Estimates, from a fitted model

For each compound: ML-estimated lattice constant a [Å]; ML-estimated Debye temperature θ_D [K]; ML-estimated polycrystalline bulk modulus [gigapascals]; ML-estimated Young modulus [GPa]
Li10RuAl3 [P63/mmc], 7.4 409 32.2 47
TbFe₄Ni₃O₁₂ [Im3̄], 7.6 555 202 220
RbS₁₃ [Fm3̄c], 13.4 182 10.7 16
PbInSi₄O₁₀ [P4/ncc], 9.2 435 96 110
Gd₂Ti₂Ta₂O₃ [I4/mmm], 3.97 342 149 200
CaLi₂Mg₂Sn₂ [R3̄m], 4.75 319 38.9 64
Li₃PSe₃S [I4̄3m], 7.3 231 30.3 28
MnH13 [Fm-3c], 8.9 316 8.4 16